Output of a DFT surrogate (not simulated directly)

ML-r2SCAN+U predicts that Ba3ZnCoO6 (No. 15) (evaluated at temperature T = 300 K) has an isotopically pure lattice thermal conductivity of 2.84 W/(m K).
ML-r2SCAN+rVV10 gives Zr3MoN6 (No. 36) (temperature: 300) an isotopically pure average lattice thermal conductivity at room temperature (r2SCAN, BTE) of 7.4 W/(m K).
ML-r²SCAN gives Ra4Be3Si3O12S (P-43n) (at 300 K) an isotopically pure lattice thermal conductivity of 2.68 W/(m K).
ML-r2SCAN+rVV10 gives Zn2InPSe2 (No. 44) (temperature: 300) an isotopically pure average lattice thermal conductivity at room temperature (r2SCAN, BTE) of 14.2 W/(m K).
ML-r²SCAN gives Ba3AgLuO6 (No. 167) (evaluated at temperature T = 300 K) an isotopically pure lattice thermal conductivity of 2.96 W/(m K).
ML-r2SCAN+rVV10 gives Cs2Cd5SnSe8 (No. 9) (evaluated at temperature T = 300 K) an isotopically pure lattice thermal conductivity of 0.34 W/(m K).
ML-r2SCAN+U gives HoMn8Cr3O19 (No. 169) (evaluated at temperature T = 300 K) an isotopically pure lattice thermal conductivity of 5.6 W/(m K).
ML-r2SCAN+rVV10 predicts that CuAuB2Se4 (Cmce) (temperature: 300) has an isotopically pure average lattice thermal conductivity at room temperature (r2SCAN, BTE) of 1.55 W/(m K).
ML-r²SCAN gives Al4In9Ga3N16 (No. 1) (evaluated at temperature T = 300 K) an isotopically pure lattice thermal conductivity of 40 W/(m K).
ML-r2SCAN+U predicts that BaSrTe2O8 (No. 148) (evaluated at temperature T = 300 K) has an isotopically pure lattice thermal conductivity of 1.36 W/(m K).
ML-r2SCAN+U gives KFeTeO6 (No. 4) (evaluated at temperature T = 300 K) an isotopically pure lattice thermal conductivity of 3.3 W/(m K).
ML-r²SCAN predicts that LiCe3S6 (No. 36) (temperature: 300) has an isotopically pure average lattice thermal conductivity at room temperature (r2SCAN, BTE) of 2.47 W/(m K).
ML-r²SCAN gives NaSr3Re2N7 (No. 2) (evaluated at temperature T = 300 K) an isotopically pure lattice thermal conductivity of 2.05 W/(m K).
ML-r2SCAN+U+rVV10 predicts that Ca3Fe2IBrO5 (No. 36) (evaluated at temperature T = 300 K) has an isotopically pure lattice thermal conductivity of 2.48 W/(m K).
ML-r²SCAN predicts that Ra2ZnO3 (Fddd) (at 300 K) has an isotopically pure lattice thermal conductivity of 1.35 W/(m K).
ML-r2SCAN+rVV10 gives Th3AlAs5 (No. 220) (evaluated at temperature T = 300 K) an isotopically pure lattice thermal conductivity of 3.11 W/(m K).
ML-r²SCAN gives FeSbO4 (No. 13) an isotopically pure average lattice thermal conductivity at room temperature (r2SCAN, BTE) of 16.1 W/(m K).
ML-r²SCAN predicts that Ba6ZrO8 (Fm-3m) has an isotopically pure average lattice thermal conductivity at room temperature (r2SCAN, BTE) of 1.78 W/(m K).
ML-r²SCAN predicts that Y2S3 (No. 62) (evaluated at temperature T = 300 K) has an isotopically pure lattice thermal conductivity of 3.21 W/(m K).
ML-r2SCAN+U gives Rb3MnWF11 (No. 224) (evaluated at temperature T = 300 K) an isotopically pure lattice thermal conductivity of 0.65 W/(m K).
ML-r²SCAN predicts that Y2O2S (No. 164) (evaluated at temperature T = 300 K) has an isotopically pure lattice thermal conductivity of 16.8 W/(m K).
ML-r²SCAN predicts that Tm2TaNbO8 (No. 24) (evaluated at temperature T = 300 K) has an isotopically pure lattice thermal conductivity of 3.10 W/(m K).
ML-r2SCAN+rVV10 gives Ac2CdBr8 (No. 12) (evaluated at temperature T = 300 K) an isotopically pure lattice thermal conductivity of 0.73 W/(m K).
ML-r2SCAN+U gives AlFeTeO6 (No. 9) (evaluated at temperature T = 300 K) an isotopically pure lattice thermal conductivity of 13.0 W/(m K).
ML-r²SCAN gives ReO2 (No. 62) (temperature: 300) an isotopically pure average lattice thermal conductivity at room temperature (r2SCAN, BTE) of 43 W/(m K).
ML-r²SCAN gives ScIrSe3 (No. 62) (temperature: 300) an isotopically pure average lattice thermal conductivity at room temperature (r2SCAN, BTE) of 4.9 W/(m K).
ML-r2SCAN+U gives Ra2MnWO6 (P21/c) (at 300 K) an isotopically pure lattice thermal conductivity of 2.36 W/(m K).
ML-r2SCAN+U gives NiIn2SiO6 (R3) (at 300 K) an isotopically pure lattice thermal conductivity of 10.1 W/(m K).
ML-r2SCAN+rVV10 gives Ba3SiS5 (No. 140) (evaluated at temperature T = 300 K) an isotopically pure lattice thermal conductivity of 0.97 W/(m K).
ML-r²SCAN predicts that Ba3P4 (Fdd2) (at 300 K) has an isotopically pure lattice thermal conductivity of 1.46 W/(m K).
ML-r2SCAN+rVV10 predicts that Sr2V2Bi2O (No. 146) (evaluated at temperature T = 300 K) has an isotopically pure lattice thermal conductivity of 3.7 W/(m K).
ML-r²SCAN gives BaSiAg6As2S11 (No. 2) (evaluated at temperature T = 300 K) an isotopically pure lattice thermal conductivity of 0.34 W/(m K).